Au7Co12Lu2 in P-6 by ML-r2SCAN -> ρ·λ 18 ×10⁻¹⁶ Ω m²
MoNbO4 in C2/m, (110)-oriented surface by ML-r²SCAN+U -> estimated surface electronic gap 1.1 eV
Sc6PdO8(PO4)2 in C2 by ML-r2SCAN -> energy difference between the first and second conduction bands 0.3 eV
ordered In0.5Sc0.5N in Pna2_1, absolute temperature 300 K by ML-r2SCAN -> volumetric heat capacity at constant volume 2.1 MJ/(m³ K)
Au2GeRh4Zr in P4/mmm by ML-r2SCAN -> imaginary dielectric function ε2 (interband only) at 0.75 eV 35
Sc2CuGa in Fm-3m by ML-r2SCAN -> imaginary dielectric function ε2 (interband only) at 2 eV 15
Ti2O(0001) [P-3m1] on a Ru(0001) [P6_3/mmc] substrate by ML-r²SCAN+rVV10 -> contact potential difference Φ(film) − Φ(substrate) -0.4 eV
aluminum nitride in P6_3mc, substitutional Ti on the Al site by ML-r²SCAN with HSE06 band edges (remark: further charges may be stable) -> Ec − ε(+/0) 1.8 eV